Machine-learning estimates, not calculations

| compound | space group | case | theory | remark | ε(1-/2-) − E_v [eV] |
|---|---|---|---|---|---|
| wurtzite AlN | P63mc | C on N's site next to Zn on Al's site | ML-predicted HSE | shallow levels aren't counted | 2.9 |